Crystal	Symmetry	Case	Theory	Remark	Result
TaV2Pt	Ama2	-	ML-PBEsol	-	room-temperature resistivity 110 μΩ cm
Ag₂ZnP₂O₇	C2/c	-	ML-r2SCAN	-	static dielectric constant 8.3
GaAl₃N₄	Pmn2₁	H interstitial	an ML model of the study of a defect (r²SCAN, against HSE06's band edges, with one trapped carrier's self-interaction removed)	further charges may be stable	E_form (mid-gap Fermi level, growth conditions favoring the defect) 2.33 eV
Tl₂H₁₈C₁₆BrN₉	P1̄	-	ML-r²SCAN+rVV10	-	predicted E_gap 3.50 eV
amorphous Ge27S6Te67	-	-	ML-r²SCAN+D3	a learned potential made the glass	predicted band gap excluding tail states 0.95 eV
SnTe(110)/Bi₂Te₃(0001) interface	-	-	ML-r²SCAN+rVV10 with HSE06 band edges	-	barrier height for holes going from SnTe to Bi₂Te₃ 1.07 eV
Zr6FeAl2 on 6H-SiC(000-1)	-	-	ML-r²SCAN with HSE06 band edges	this method failed a lab check	n-type Schottky barrier 1.07 eV
melt-quenched amorphous WO₃-SiO₂-B₂O₃ (molar ratio 74.1:20.1:5.8)	-	-	ML-r²SCAN+rVV10	a learned potential made the glass	Young's modulus 38.6 GPa